According to ML-DFT-r2SCAN, Tl<sub>3</sub>SbO<sub>3</sub> in P-62m, no. 189 has a maximum longitudinal piezoelectric modulus e of 0.2 C m⁻². At the ML-DFT-r2SCAN level, Al<sub>2</sub>AgCa in Cmcm, no. 63 shows a CIE L* of 80.